SrLaSbS in P-1, S on Sb's site / ML-HSE06 (remark: further charges may be stable) / ε(+/0) − E$_{v}$: 0.8 eV
MoB on Si(001) / ML-r²SCAN with HSE06 band edges (remark: this method failed a lab check) / n-type Schottky barrier: 0.6 eV
a-Si$_{16.2}$Al$_{15.8}$Y$_{4.8}$O$_{63.2}$ / ML-r2SCAN (remark: a learned potential made the glass) / ΔE$_{form}$: -3.1 eV/atom
interface of In$_{0.0625}$Al$_{0.0625}$Ga$_{0.875}$N with In$_{x}$Al$_{1-x}$N (x = 0.0625) grown on GaN(0001) / ML-HSE06+SOC (remark: this method failed a lab check) / valence band discontinuity ΔE$_{v}$ (positive if higher in In$_{0.0625}$Al$_{0.0625}$Ga$_{0.875}$N): 0.6 eV
Ba-Sr-Sn compound Ba$_{3}$SrSn$_{2}$ in Ibam / ML-r2SCAN (remark: without LO-TO splitting) / top zone-centre optical mode: 133 1/cm
CuMoO$_{4}$ (copper molybdenum oxide) in Cmcm / ML-r²SCAN+U (remark: without LO-TO splitting) / top zone-centre optical mode: 962 1/cm
Sr-Y-Pd-In compound SrYPd$_{4}$In$_{2}$ in P-6m2 / ML-r2SCAN / plasma frequency: 5.2 eV
VN(100)/1L BiOCl junction / ML-r²SCAN+rVV10 with HSE06 band edges (remark: this method failed a lab check) / n-type Schottky barrier: -0.4 eV
Cs$_{3}$AgO$_{4}$ (cesium silver oxide) in Pmmn / ML-r2SCAN / compression modulus: 27 GPa
Mn$_{2}$Co$_{4}$SiPt (101) in P4/mmm / ML-r2SCAN / electron work function: 4.2 eV
B$_{13}$C$_{2}$(0001) [R-3m] on top of MgSiAs$_{2}$(110) [I-42d] / ML-r²SCAN+rVV10 (remark: this method failed a lab check) / interfacial work of separation: 2.3 J/m2
Fr4Am2CdSO10 in Pna21 / ML-r²SCANh (remark: without LO-TO splitting) / top zone-centre optical mode: 941 1/cm
RhGeTe$_{3}$ in R-3, H at an interstitial site / ML-r²SCAN+rVV10 with HSE06 band edges (remark: further charges may be stable) / ε(0/−) − E$_{v}$: 0.3 eV
La3MoAs5 in Pcca / ML-r2SCAN / room-temperature resistivity: 91 μΩ·cm
amorphous germanium-antimony-selenium (11 at.% Ge, 53 at.% Sb and 36 at.% Se) / ML-r²SCAN+rVV10 (remark: a learned potential made the glass) / per-atom formation energy: 0.0 eV/atom
amorphous B71P21Ag8 oxide / ML-r²SCAN+rVV10 (remark: a learned potential made the glass) / per-atom formation energy: -2.4 eV/atom